Estimated by a model fitted to DFT

compound & space group & system & method & remark & result \\
\hline
bixbyite In2O3 & Ia-3 & Sc on In's site next to interstitial O & estimated HSE & shallow levels aren't counted & (2+/+) charge transition level above the VBM 0.68 eV \\
tetragonal strontium titanate & No. 140 & complex formed by a barium dopant on a titanium site and a carbon dopant on an oxygen site & estimated HSE & shallow levels aren't counted & (2-/4-) charge transition level above the VBM 3.24 eV \\
AlN (aluminum nitride) & - & complex formed by a barium dopant on an aluminum site and a zirconium dopant on an aluminum site & estimated HSE & shallow levels aren't counted & (+/0) charge transition level above the VBM 1.15 eV \\
BN & F-43m & interstitial Mn next to interstitial Mn & ML-estimated HSE & shallow levels aren't counted & (+/0) charge transition level above the VBM 4.27 eV \\
4H-silicon carbide & No. 186 & complex formed by a silver dopant on a silicon site and a scandium dopant on a silicon site & ML-estimated HSE & shallow levels aren't counted & (3-/4-) charge transition level above the VBM 2.92 eV \\
ZnTe & F-43m & Ge on Zn's site next to interstitial F & surrogate HSE & shallow levels aren't counted & (+/-) charge transition level above the VBM 1.22 eV \\
rhombohedral perovskite lanthanum aluminate & - & complex formed by an arsenic dopant on a lanthanum site and a scandium dopant on a lanthanum site & ML-predicted HSE & shallow levels aren't counted & (3+/2+) charge transition level above the VBM 0.14 eV \\
monoclinic zirconia & No. 14 & complex formed by interstitial hydrogen and interstitial nickel & ML-estimated HSE & shallow levels aren't counted & (2+/+) charge transition level above the VBM 2.85 eV \\